# Predictions of a model fitted to DFT for materials that may not exist (not simulated directly)

| Compound | Space group | System | Method | Remark | Result |
|---|---|---|---|---|---|
| 4H-SiC (000-1)–Er3Si5 interface | - | - | ML-r2SCAN | - | interfacial energy γ 1.4 J/m² |
| amorphous SiO2/HfO2 with an oxide layer of B, at 10.9×10¹⁴ cations/cm² | - | - | ML-r2SCAN | a learned potential made the glass; this method failed a lab check; the HfO2 is largely crystalline | change in threshold voltage -0.14 V |
| rhombohedral scandium magnesium boride Sc2MgB6 | R-3m | Sc/B site exchange, charge: 0 | ML-r2SCAN | - | formation energy of a pair of neighbouring anti-site defects 6.7 eV |
| K3Ca3Gd3V2In2Te15 | P21 | - | ML-r2SCAN+rVV10 | - | effective mass of a hole (m*_h) 1.3 m_0 |
| VCoCu4 | Cmcm | - | ML-r2SCAN | - | shear modulus G 66 GPa |
| cubic K8SrMgNp6O24 | Im-3m | - | ML-r2SCAN | - | E_form -2.8 eV per atom |
| Rh (111)–YB6 (111) interface | - | - | ML-r2SCAN+rVV10 | this method failed a lab check | ideal work of separation (W_sep) 3.5 J/m² |
| tetragonal Ba2Ag4NAs3 | P-4m2 | - | ML-HSE06 | - | predicted energy gap 0.0 eV |
| tetragonal PtGeSe(001) surface | P4/nmm | - | ML-RPBE | - | E_ad of H using RPBE 0.6 eV |
| trigonal magnesium zirconium fluoride MgZrF6 | P312 | native F interstitial | ML-r2SCAN with HSE06 band edges | further charges may be stable | (0/-) thermodynamic transition level above the valence band edge 3.0 eV |
| orthorhombic barium lanthanum zinc telluride BaLaZnTe3(101) surface | Pnma | - | ML-r2SCAN+rVV10 | - | WF 3.8 eV |
| Mg5Rh6Si | Cmmm | - | ML-r2SCAN | - | K_0 147 GPa |
| Al7W8MoO32 | Cm | - | ML-r2SCAN+U | - | E_form -2.6 eV per atom |
| trigonal AcZrCu3BRh3 | P3m1 | - | ML-r2SCAN | without LO-TO splitting | highest phonon wavenumber at q = 0 (without LO–TO splitting) 555 cm^-1 |
| monoclinic Al2Zr2GeS6(BS3)2(10-3) surface | C2 | - | ML-r2SCAN | - | surface energy per unit area 0.3 J/m² |
| Al (100)–ML BiOCl interface | - | - | ML-r2SCAN+rVV10 | - | unrelaxed work of adhesion 0.2 J/m² |
| MoO(Ta2O7) | C2/m | at 300 K | ML-r2SCAN+rVV10 | - | lattice thermal conductivity without isotope scattering 6 W/m·K |
| I4/mmm TiAl3(112) on Pnna BiNbO4(010) | - | - | ML-r2SCAN+rVV10 with HSE06 band edges | this method failed a lab check | Schottky barrier to the conduction band 1.1 eV |
| cubic lithium tantalum oxide Li2TaO(110) surface | F-43m | - | ML-r2SCAN+rVV10 | - | WF 3.1 eV |
| interface between Si0.8Sc0.2O1.9 and InGaAs2 | - | - | ML-r2SCAN with hybrid band edges | a learned potential made the glass; this method failed a lab check | conduction band offset ΔE_c (positive if lower in the semiconductor) 4.4 eV |
| β-AlIn0.25Ga0.75O3/β-(Al0.75In0.25)2O3 heterostructure on β-Al1.25In0.25Ga0.5O3(−201) | - | - | an ML model of a dielectric-dependent hybrid + SOC | this method failed a lab check | conduction band offset ΔE_c (positive if lower in the first layer) 0.4 eV |
| cubic Ti(CN2)2 | Pn-3m | - | ML-r2SCAN | - | ε_elec from r2SCAN 4.9 |
| InGaS3 homobilayer | - | - | ML-r2SCAN+rVV10 | this method failed a lab check | interfacial work of separation 0.26 J/m² |
| orthorhombic BiSb3Te6(010) surface | Pmc21 | - | ML-r2SCAN+rVV10 | - | surface energy per unit area 0.3 J/m² |
| cubic VCrRuGa intermetallic | F-43m | - | ML-r2SCAN | - | plasma energy 3.2 eV |
| monoclinic MnH2Ta2O7 | C2/c | - | ML-r2SCAN+U and HSE06 | - | total (electronic + ionic) dielectric constant 20 |
| orthorhombic cadmium gallium oxide Cd3Ga7O14 | Amm2 | - | ML-r2SCAN | - | predicted energy gap 0.4 eV |
| amorphous Fe62B16Ta8W14 | - | - | ML-r2SCAN | a learned potential made the glass | volumetric mass density 10.7 g/cm³ |
| VCo2Ga on AlN(000-1) | - | - | ML-r2SCAN with HSE06 band edges | this method failed a lab check | Schottky barrier to the conduction band 2.6 eV |
| monoclinic Gd3Pb2S8Br | C2/c | - | ML-r2SCAN | - | effective mass of a hole (m*_h) 1.3 m_0 |
| a-Bi–Zr–O (29.4 at.% Bi, 8.8 at.% Zr and 61.8 at.% O) | - | - | ML-r2SCAN with HSE06's shift | a learned potential made the glass; this method failed a lab check | predicted Tauc gap 3.2 eV |
| Hg2CdS3 | Cc | - | ML-HSE06 | - | predicted energy gap 0.9 eV |